| crystal | symmetry | functional | mean LO phonon frequency ωLO [meV] |
|---|---|---|---|
| SrIn2Se4 | Fddd | ML-r²SCAN | 21.9 |
| Ni₂CdUO₆ (nickel cadmium uranium oxide) | P2₁/c, No. 14 | ML-r²SCAN | 51.9 |
| Sr₃InN₃ (strontium indium nitride) | P4/mmm, No. 123 | ML-r²SCAN | 44.9 |
| LaNaO₈Se₂ | P-1, No. 2 | ML-r²SCAN | 43.0 |
| PbZrO4 | I41md | ML-r²SCAN | 64.8 |
| HNNa₄ | I4₁/a, No. 88 | ML-r²SCAN | 50.6 |
| TiSn2NF9 | I-4 | ML-r²SCAN | 46.5 |
| KGaBeF₆ (potassium gallium beryllium fluoride) | P2₁/m, No. 11 | ML-r²SCAN | 42.5 |
| pyrochlore neodymium hafnium oxide | - | ML-r²SCAN | 65.5 |
| Ba₂BeCaSe₄ (barium beryllium calcium selenide) | P2/m, No. 10 | ML-r²SCAN+rVV10 and r²SCAN | 25.5 |
| Ga₂Li₃O₆Sc | P-1, No. 2 | ML-r²SCAN | 77.4 |
| Mg₃CaSe₄ (magnesium calcium selenide) | P-43m, No. 215 | ML-r²SCAN+rVV10 and r²SCAN | 38.8 |
| lead disulfide | Pa-3, No. 205 | ML-r²SCAN+rVV10 and r²SCAN | 21.8 |
| SrZnNi₂O₆ (strontium zinc nickel oxide) | C2/c, No. 15 | ML-r²SCAN | 43.5 |
| In4Sn3O12 | P-1 | ML-r²SCAN | 59.0 |
| TiTcO₄ (titanium technetium oxide) | C2/m, No. 12 | ML-r²SCAN | 78.9 |